formula, space group, case, method, remark, result
Y₄HfNb₂O₁₂, "C2/m, No. 12", N incorporated on the O sublattice (N(O)), ML-hybrid DFT (HSE06), further charges may be stable, charge-state transition level (+/0) referenced to the VBM 0.4 eV
Rb₃Cu₂NpO₆, "C2/m, No. 12", -, ML-DFT (r2SCAN), -, electron effective mass 7 m₀
K₂Ga₂B₁₀Pb₃O₂₂, "P2₁/c, No. 14", -, ML-DFT (r2SCAN), -, shear modulus 26 GPa
"non-crystalline germanium-silicon-selenium-sulfur (38 at.% Ge, 16 at.% Si, 7 at.% Se and 39 at.% S)", -, -, an ML model of a learned potential, -, density ρ 3.1 g/cm3
GeTeO₄, "P2₁/c, No. 14", -, ML-DFT (r2SCAN), -, bulk modulus B0 69 GPa
"non-crystalline germanium-silicon-tellurium-selenium (39 at.% Ge, 8 at.% Si, 9 at.% Te and 44 at.% Se)", -, -, ML-hybrid DFT (HSE06), a learned potential made the glass, predicted gap without tail states 1.8 eV
Na₃PdF₇, "Cm, No. 8", -, ML-DFT (r2SCAN), without LO-TO splitting, highest Γ-point phonon frequency 589 cm-1
Sr6Sn2Ge, P3, -, ML-DFT (r2SCAN), without LO-TO splitting, highest Γ-point phonon frequency 157 cm-1